Estimates, from a fitted model

Columns: ML-estimated bandgap [electron-volts]; ML-estimated melting temperature [K]; ML-estimated thermal conductivity [W/(m K)]
Sc4Se3O4 (Amm2) | 1.39 1767 4.24
CsHf0.7W1.3O6 | 3.57 1608 1.73
Cd4Sb1.84Re0.16I3 | 1.85 835 0.63
Cs(GeTe2)2 | 0.99 758 0.65
Ce3Ge2O8Br | 3.26 1950 2.39
Al(IO3)3 (aluminum iodate) | 4.26 755 1.58
Ba2MnSi2Se6S | 2.74 1291 0.88
Ba0.85Mn0.15Cu2SiS4 | 2.68 1332 0.96
ReI0.15Cl3.85 | 1.36 571 1.54
Ag2Cr3SbS6.4Se1.6 | 0.90 1202 0.74
Al0.12Ga0.38In0.5As0.02P0.98 | 2.02 1334 7.7
K6Sc4ZnS10 | 2.53 1375 1.94
GeBiTe3 | 0.15 840 0.71
P2S5 (phosphorus pentasulfide) | 3.08 549 3.58
Bi0.9IMo0.1Se | 1.11 819 0.63
Lu2Se3 (lutetium(III) selenide) (R-3c) | 2.46 1960 3.34
Na2CoS2 | 1.86 1137 2.38
CsYS2 | 3.89 1880 2.26
AgFeS1.4Se0.6 | 0.59 1049 2.47
AgCl2Rb | 4.09 709 0.57
Ba4Mn3F14 | 6.05 1235 1.66
Gd2CdS4 | 2.51 1735 2.36
GaN0.9Sb0.1 | 1.86 1854 23.6
Re3Se0.03S0.97O12 | 2.80 790 3.95